Estimated by a model fitted to DFT

ML-estimated r2SCAN+rVV10 predicts that P63/mmc C(0001) on P42/mnm SnO2(100) (remark: this method failed a lab check: work of separation) has a work of separation of 0.36 J/m².

ML-estimated r2SCAN+rVV10 predicts that Fm-3m Rh2P(111) on P63/m LaBr3(10-10) (remark: this method failed a lab check: work of separation) has a work of separation of 0.46 J/m².

ML-estimated r2SCAN+rVV10 predicts that Cr(110) on K-ended KMgF3(001) (cubic perovskite structure) (remark: this method failed a lab check: a work of adhesion's change between two substrates) has a work of separation of 0.27 J/m².

ML-estimated r2SCAN+rVV10 gives Zr(0001)/Sn-terminated SrSnO3(010) (remark: this method failed a lab check: a work of adhesion's change between two substrates) a work of separation of 5.32 J/m².

ML-estimated r2SCAN+rVV10 gives an α-Pt2Si(100)/hexagonal Zr(10-11) stack a work of separation of 4.32 J/m².

ML-estimated r2SCAN+rVV10 predicts that AgMg(110) on Nb2O5(110) (B-type pentoxide structure) (remark: this method failed a lab check: a work of adhesion's change between two substrates) has a work of separation of 1.45 J/m².

ML-estimated r2SCAN+rVV10 predicts that a fcc Cu(100)/cubic LaPt2(100) stack has a work of separation of 2.94 J/m².

ML-estimated r2SCAN+rVV10 gives a hexagonal AuSn(0001)/β′-TaRu(101) stack a work of separation of 2.72 J/m².